formula	symmetry	system	theory	result
SrLuAgS3	Cmcm	-	ML-DD-r²SCANH with spin-orbit coupling	Eg^dir − Eg (DD-r2SCANH) 0.18 eV
AgCuSi10S16	P-4m2	-	ML-r2SCAN	pressure derivative of the band gap -89 meV/GPa
AgPdCoO4	Imma	(101) surface plane	ML-r2SCAN	estimated E_gap at the surface 0.0 eV
In2Ti4O9	Cc	-	ML-r²SCAN+U	estimated min. direct gap 1.5 eV